Rough figures, taken from calculations and perturbed at random

approximate HSE06 gives a nearest-neighbor pair of the O vacancy and an In_Ga substitution in monoclinic Ga2O3 a transition level above valence band (+2/0) of 2.82 eV.
approximate HSE06 gives a vacant indium site in InGaZnO4 in P2/m (an ordered alloy) (remark: the host may rearrange around v_In(0)) a ε(0/-2) − E_V of 1.01 eV.
approximate HSE06 predicts that Y on the Al site next to a N interstitial in w-AlN has a E(+3/+2) − E_VBM of 0.17 eV.
approximate HSE06 gives the La_Zr-Mg_Hf pair in HfZrO4 in Pc (an ordered alloy) (remark: the host may rearrange around La_Zr–Mg_Hf(0); the host may rearrange around La_Zr–Mg_Hf(-1)) a transition level above valence band (0/-1) of 1.59 eV.
approximate HSE06 gives a C atom at an interstitial site beside a C_Si substitution in c-Si (remark: at or just beyond a band edge in HSE06) a ε(+1/0) − E_V of 0.02 eV.
approximate HSE06 predicts that Sc substituting for Zr paired with Si substituting for Zr in baddeleyite (ZrO2) has a ε(0/-1) referenced to the valence band edge of 0.32 eV.
approximate HSE06 predicts that a complex of Ga substituting for As and one Si atom in place of a host As atom at nearest-neighbour separation in zinc-blende GaAs in F-43m has a +1/0 thermodynamic level (from VBM) of -0.02 eV.
approximate HSE06 gives a vacancy on the In sublattice with S at a site normally held by P as its nearest neighbour in zinc-blende InP (remark: S_P–v_In can rearrange into a lower defect) an energy of the -1/-2 transition above the valence band top of 0.7 eV.